Formula  Space group  Case  Theory  Remark  Transition level above valence band (+1/0) [eV]
BaS₂ (barium disulfide)  C2/c  substitutional As on the S site (As(S))  ML-r2SCAN+rVV10 with HSE06 band edges  further charges may be stable  0.63
Bi2 Mg2 Sr1  P-3m1  substitutional Se on the Sr site (Se(Sr))  ML-r2SCAN+rVV10 with HSE06 band edges  further charges may be stable  0.09
Ba1 Cu1 F1 Se1  P4/nmm  substitutional In on the Cu site (In(Cu))  ML-hybrid DFT (HSE06)  further charges may be stable  1.17
In3GaP4  P-43m  Sn on In's site  ML-r2SCAN with HSE06 band edges  further charges may be stable  1.56
Ag1 F8 Na1 Np2  I4₁/amd  F vacancy (V(F))  ML-hybrid DFT (HSE06)  further charges may be stable  2.05
CdO (cadmium monoxide)  Fdd2  O interstitial (Oᵢ)  ML-r2SCAN+rVV10 with HSE06 band edges  further charges may be stable  0.65
Cd1 F1 O3 Ta1  P-1  substitutional Y on the Cd site (Y(Cd))  ML-DD-RSH-CAM  further charges may be stable  6.30
As2 Ba2 Zn1  Cmc2₁  substitutional S on the As site (S(As))  ML-r2SCAN+rVV10 with HSE06 band edges  further charges may be stable  0.92
Cd1 Cu2 Ge1 Se4  P3₁21  substitutional La on the Cd site (La(Cd))  ML-r2SCAN+rVV10 with HSE06 band edges  further charges may be stable  1.03
Li3NbO4  I-43m  W on Nb's site  ML-r2SCAN with HSE06 band edges  further charges may be stable  4.39
Sc₂(CN₂)₃ (scandium carbodiimide)  R-3c  substitutional Co on the Sc site (Co(Sc))  ML-r2SCAN with HSE06 band edges  further charges may be stable  1.01
Eu1 I6 Pb2  R-3m  I vacancy (V(I))  ML-DD-RSH-CAM  further charges may be stable  2.19